# ML estimates for known or invented materials (not first-principles results)

ML-r²SCAN with HSE06 band edges run on YMo2SbO9 (space group C2/c, No. 15), point defect H_i (remark: further charges may be stable) finished: transition level ε(-/0) measured from the VBM = 3.69 eV